ML-r²SCAN+rVV10 predicts that a-As40Te38Ga22 (remark: a learned potential made the glass) has an E_form of -0.1 eV/atom. ML-HSE06 with spin–orbit coupling predicts that the In0.25Ga0.75As0.75Sb0.25/InP heterojunction on a (110) InP substrate (remark: this method failed a lab check) has a barrier height for holes going from In0.25Ga0.75As0.75Sb0.25 to InP of 0.7 eV. ML-r2SCAN predicts that the (0001) face of Ru2Rh2AlSi6 in #160 has a ΔE_CO* (r2SCAN) of -0.9 eV. ML-r²SCAN with HSE06's shift gives a-B2O3-HfO2-SiO2 (molar ratio 35.1:47.3:17.6) (remark: a learned potential made the glass; this method failed a lab check) an estimated Tauc-plot optical bandgap of 6.2 eV. ML-r2SCAN predicts that amorphous Ti65B29Cr6 (remark: a learned potential made the glass; the modulus is about 15% above a fully relaxed glass's) has a modulus of elasticity of 152 GPa. ML-r²SCAN+U+rVV10 gives MnHfCl6 in #148 an estimated E_g of 3.7 eV. ML-r²SCAN+rVV10 gives monolayer PbI2 on Ag(100) an unrelaxed work of separation W_sep of 0.4 J m⁻². ML-r2SCAN predicts that Pb3Ru on top of amorphous Al2O3, with 4.5 interfacial O atoms per nm² (remark: a learned potential made the glass; this method failed a lab check) has a metal gate effective work function of 4.7 eV. ML-r²SCAN and r²SCAN+rVV10 predicts that K2Rb2CeY3Te8 in P63/m has a low-frequency dielectric constant of 11. ML-r²SCAN+rVV10 predicts that a-SiO2-Nb2O5 (molar ratio 93.6:6.4) (remark: a learned potential made the glass) has a density ρ of 2.5 g cm⁻³. ML-r2SCAN gives Y7ZnZr8Sb16 in P-1 a G of 43 GPa. ML-r2SCAN gives a-Si0.47La0.45Ti0.08O0.96N0.54 (remark: a learned potential made the glass) an estimated band gap (tail states included) of 2.6 eV.